Surrogate-model predictions for materials that may not exist (not calculations)

With ML-r2SCAN shifted to the HSE06 gap, we obtain for Cu2Mg(AsO4)2 in C2 an estimated absorption onset relative to the band gap of 0.062 eV.

Calculations on Br6 In1 Rb1 U1 in No. 163 with ML-r2SCAN+U shifted to the HSE06 gap yield an estimated absorption onset relative to the band gap of 0.096 eV.

With ML-r2SCAN shifted to the HSE06 gap, we obtain for LaRhO3 in R3c an estimated absorption onset relative to the band gap of 0.195 eV.

With ML-r2SCAN+U shifted to the HSE06 gap, we obtain for BaVAs2O8 in P21/c an estimated absorption onset relative to the band gap of 0.148 eV.

Calculations on Br2 Cl6 Pa1 Tl3 in No. 12 with ML-r2SCAN+rVV10 shifted to the HSE06 gap yield an estimated absorption onset relative to the band gap of 0.310 eV.

With ML-r2SCAN shifted to the HSE06 gap, we obtain for blödite-type Na2Cd(SO4)2·4H2O an estimated absorption onset relative to the band gap of 0.938 eV.

With ML-r2SCAN shifted to the HSE06 gap, we obtain for Ca2 S4 Si1 Zn1 in No. 121 an estimated absorption onset relative to the band gap of 0.570 eV.

With ML-r2SCAN+U shifted to the HSE06 gap, we obtain for Ag1 Cl6 Mn1 Y1 in No. 163 an estimated absorption onset relative to the band gap of 0.245 eV.